Estimates, from a fitted model

# ML-estimated atomic volume [Å³/atom]; ML-estimated shear modulus [GPa]; ML-estimated total thermal conductivity [W m⁻¹ K⁻¹]
SrCaB5Li2BrO10: 11.42, 39.7, 2.1
KMn5O8: 10.94, 50, 3.1
Cs4Mg2.98Ca0.02F10 (Cmce): 17.92, 18.9, 1.3
ZnFS0.8Se0.2: 16.25, 28.1, 1.3
EuPtMg: 23.1, 27.3, 17
Re5Ge3: 14.81, 94, 7.9
LiMnSeO5F: 11.70, 35.2, 2.5
TbSc3B4O12: 10.68, 64, 6.5
AgScBP2HO9: 11.40, 32.3, 1.5
LaBaMn2O6 (P-1): 12.07, 77, 11
Nd3Co3Sb4: 21.9, 46.1, 4.0
SbW0.8Mo0.2OF9: 15.46, 10.3, 1.0
Li2BaGeO4: 12.96, 42.5, 3.0
CsK2ScV2O8: 16.43, 28.2, 1.9
EuRe0.06Si0.94Cl7: 27.8, 7.0, 1.1
Cs3Cu3B5Rh4O18: 13.86, 27.9, 3.4
K4PN3: 20.1, 13.4, 1.8
LiZnAsO4: 12.62, 28.3, 4.1
PbBr0.75I0.25F: 23.4, 14.2, 0.52
YbFe4Zn3O12: 10.23, 77, 4.5
NbAsTe: 20.6, 73, 9
HoMnCo10B3: 10.91, 92, 9
CsK2SiF7: 16.70, 13.1, 0.8
CaGd2NiO5: 12.77, 73, 2.5